{"formula": "Y2NiSnSe6", "sg": "No. 14", "xc": "ML-r2SCAN+rVV10", "remark": "without LO-TO splitting", "highest phonon wavenumber at q = 0 (without LO–TO splitting) [1/cm]": 242}
{"formula": "Be4Zn4Si7P16", "sg": "No. 9", "xc": "ML-r²SCAN", "remark": "without LO-TO splitting", "highest phonon wavenumber at q = 0 (without LO–TO splitting) [1/cm]": 581}
{"formula": "Y2SiO5", "sg": "No. 15", "xc": "ML-r2SCAN+rVV10", "remark": "without LO-TO splitting", "highest phonon wavenumber at q = 0 (without LO–TO splitting) [1/cm]": 990}
{"formula": "RaSrZr2O6", "sg": "No. 5", "xc": "ML-r2SCANh", "remark": "without LO-TO splitting", "highest phonon wavenumber at q = 0 (without LO–TO splitting) [1/cm]": 776}
{"formula": "TlI3", "sg": "No. 12", "xc": "ML-r2SCAN+rVV10", "remark": "without LO-TO splitting", "highest phonon wavenumber at q = 0 (without LO–TO splitting) [1/cm]": 137}
{"formula": "BaMnGeTe6", "sg": "No. 2", "xc": "ML-r2SCAN+rVV10", "remark": "without LO-TO splitting", "highest phonon wavenumber at q = 0 (without LO–TO splitting) [1/cm]": 234}
{"formula": "ScAuO3", "sg": "No. 57", "xc": "ML-r²SCAN", "remark": "without LO-TO splitting", "highest phonon wavenumber at q = 0 (without LO–TO splitting) [1/cm]": 700}
{"formula": "NaBiFeNbO6", "sg": "No. 146", "xc": "ML-r2SCAN+U", "remark": "without LO-TO splitting", "highest phonon wavenumber at q = 0 (without LO–TO splitting) [1/cm]": 804}
{"formula": "NiC4N6", "sg": "P42/mnm", "xc": "ML-r²SCAN", "remark": "without LO-TO splitting", "highest phonon wavenumber at q = 0 (without LO–TO splitting) [1/cm]": 2445}
{"formula": "Rb3Np2UTe3S3", "sg": "No. 187", "xc": "ML-r2SCAN+rVV10", "remark": "without LO-TO splitting", "highest phonon wavenumber at q = 0 (without LO–TO splitting) [1/cm]": 256}
{"formula": "SbH4Ni(HCO2)Cl2", "sg": "No. 2", "xc": "ML-r2SCAN+U+rVV10", "remark": "without LO-TO splitting", "highest phonon wavenumber at q = 0 (without LO–TO splitting) [1/cm]": 3672}
{"formula": "MnInF3", "sg": "No. 148", "xc": "ML-r²SCAN", "remark": "without LO-TO splitting", "highest phonon wavenumber at q = 0 (without LO–TO splitting) [1/cm]": 391}
{"formula": "In3AsS6", "sg": "C2/m", "xc": "ML-r2SCAN+rVV10", "remark": "without LO-TO splitting", "highest phonon wavenumber at q = 0 (without LO–TO splitting) [1/cm]": 355}
{"formula": "Sr4Hf3Si(BO3)8", "sg": "No. 2", "xc": "ML-r2SCAN+rVV10", "remark": "without LO-TO splitting", "highest phonon wavenumber at q = 0 (without LO–TO splitting) [1/cm]": 1395}
{"formula": "AuSr2", "sg": "No. 14", "xc": "ML-r²SCAN", "remark": "without LO-TO splitting", "highest phonon wavenumber at q = 0 (without LO–TO splitting) [1/cm]": 120}
{"formula": "CaTh2Ga2Te8", "sg": "No. 65", "xc": "ML-r2SCAN+rVV10", "remark": "without LO-TO splitting", "highest phonon wavenumber at q = 0 (without LO–TO splitting) [1/cm]": 223}
{"formula": "LaInNiPo", "sg": "No. 160", "xc": "ML-r2SCAN+rVV10", "remark": "without LO-TO splitting", "highest phonon wavenumber at q = 0 (without LO–TO splitting) [1/cm]": 180}
{"formula": "TeRhSb", "sg": "F-43m", "xc": "ML-r²SCAN", "remark": "without LO-TO splitting", "highest phonon wavenumber at q = 0 (without LO–TO splitting) [1/cm]": 196}
{"formula": "CaMgAmNbO6", "sg": "No. 7", "xc": "ML-r²SCAN", "remark": "without LO-TO splitting", "highest phonon wavenumber at q = 0 (without LO–TO splitting) [1/cm]": 751}
{"formula": "ZnV2O6", "sg": "No. 15", "xc": "ML-r²SCAN", "remark": "without LO-TO splitting", "highest phonon wavenumber at q = 0 (without LO–TO splitting) [1/cm]": 994}
{"formula": "Sr3SeS2", "sg": "P-3m1", "xc": "ML-r²SCAN", "remark": "without LO-TO splitting", "highest phonon wavenumber at q = 0 (without LO–TO splitting) [1/cm]": 247}
{"formula": "MnHfS3", "sg": "No. 148", "xc": "ML-r²SCAN", "remark": "without LO-TO splitting", "highest phonon wavenumber at q = 0 (without LO–TO splitting) [1/cm]": 348}
{"formula": "Ga2SiTe5", "sg": "Cc", "xc": "ML-r2SCAN+rVV10", "remark": "without LO-TO splitting", "highest phonon wavenumber at q = 0 (without LO–TO splitting) [1/cm]": 381}
{"formula": "CsPrS2", "sg": "R-3m", "xc": "ML-r2SCAN+rVV10", "remark": "without LO-TO splitting", "highest phonon wavenumber at q = 0 (without LO–TO splitting) [1/cm]": 260}
{"formula": "Ag6ZrF12", "sg": "No. 148", "xc": "ML-r²SCAN", "remark": "without LO-TO splitting", "highest phonon wavenumber at q = 0 (without LO–TO splitting) [1/cm]": 556}
{"formula": "Sr3UN4", "sg": "No. 42", "xc": "ML-r²SCAN", "remark": "without LO-TO splitting", "highest phonon wavenumber at q = 0 (without LO–TO splitting) [1/cm]": 648}
{"formula": "Pb4Hf3TiO12", "sg": "No. 8", "xc": "ML-r²SCAN", "remark": "without LO-TO splitting", "highest phonon wavenumber at q = 0 (without LO–TO splitting) [1/cm]": 785}
{"formula": "Cs2NaVF6", "sg": "No. 12", "xc": "ML-r2SCAN+U", "remark": "without LO-TO splitting", "highest phonon wavenumber at q = 0 (without LO–TO splitting) [1/cm]": 533}
{"formula": "MgZn2S3", "sg": "Fdd2", "xc": "ML-r2SCAN+rVV10", "remark": "without LO-TO splitting", "highest phonon wavenumber at q = 0 (without LO–TO splitting) [1/cm]": 372}
{"formula": "BaSe", "sg": "Fm-3m", "xc": "ML-r²SCAN", "remark": "without LO-TO splitting", "highest phonon wavenumber at q = 0 (without LO–TO splitting) [1/cm]": 113}
{"formula": "Li3MoO4", "sg": "No. 83", "xc": "ML-PBEsol+U", "remark": "without LO-TO splitting", "highest phonon wavenumber at q = 0 (without LO–TO splitting) [1/cm]": 784}
{"formula": "Mg2Al3TiS8", "sg": "No. 166", "xc": "ML-r²SCAN", "remark": "without LO-TO splitting", "highest phonon wavenumber at q = 0 (without LO–TO splitting) [1/cm]": 425}